Surrogate-model predictions

Formula  Theory  Remark  Work of separation [J/m2]
Fddd TiGe₂(111)/Fm-3m Li₂Te(111) interface  estimated r²SCAN+rVV10  this method failed a lab check: work of separation  0.44